# ML estimates for materials that may not exist (not simulated directly)

Formula & Symmetry & Case & Method & Result \\
\hline
Ca$_{5}$Zn$_{2}$Ga & P6$_{3}$mc, No. 186 & - & ML-r2SCAN & DOS at the Fermi level 0.573 per eV per atom \\
Ca$_{4}$Al$_{2}$In$_{2}$Sn & I4/mmm, No. 139 & - & ML-r2SCAN & imaginary part of the interband dielectric function at 1.25 eV 30.5 \\
Na$_{3}$BeF$_{5}$ & I4/mcm, No. 140 & at a temperature of 300 K & ML-r2SCAN & 90% thermal conductivity accumulation frequency 258 cm⁻¹ \\
CaPd$_{11}$Hg & C2/m, No. 12 & - & ML-r2SCAN+rVV10 & Young modulus 120 GPa \\
Ca$_{2}$Pt$_{2}$InSn$_{3}$ & Cm, No. 8 & - & ML-r2SCAN & average sound velocity 2.29 km/s \\
HfRuRhSn & F-43m & - & ML-r2SCAN & lowest bulk plasmon energy 16.6 eV \\
K$_{2}$Se$_{2}$ & P$\bar{6}$2m, No. 189 & - & ML-r2SCAN+rVV10 and r2SCAN & maximum longitudinal piezoelectric stress coefficient 0.03 C m⁻² \\
C5H7B3S & P21/c & - & ML-r2SCAN+rVV10 & electron density-of-states effective mass 4.5 m₀ \\
Hf$_{4}$TlC$_{3}$ & P6$_{3}$/mmc, No. 194 & - & ML-r2SCAN & V/N 15.1 Å^3/atom \\
Ta(110) deposited on TaN-ended TaN(11$\bar{2}$1) (ε-TaN type) & - & - & ML-r2SCAN+rVV10 & metal–substrate distance 1.95 Å \\
CaLa$_{2}$WBi$_{4}$ & P2/m, No. 10 & - & ML-r2SCAN+rVV10 & RMS Fermi velocity 4.30 ×10⁵ m/s \\
C$_{7}$H$_{6}$PdAuN$_{4}$ & P$\bar{1}$, No. 2 & - & ML-r2SCAN + SOC & k-linear conduction-band spin-splitting coefficient 0.0000 eV Å \\
PdPt$_{4}$ & I4/m, No. 87 & - & ML-r2SCAN & λ$_{dip}$ (reflectance) 467 nm \\
BaScAlS4 & P21/m & - & ML-r2SCAN+rVV10 shifted to the HSE06 gap & photon energy at which the direct absorption coefficient reaches 1 μm⁻¹ 3.17 eV \\
Zr$_{5}$Zn$_{3}$B & P6$_{3}$/mcm, No. 193 & - & ML-r2SCAN & stiffness matrix element C$_{13}$ 66 GPa \\
CaAu$_{3}$Ge & P4/nmm, No. 129 & - & ML-r2SCAN & atomization energy per atom 3.73 eV per atom \\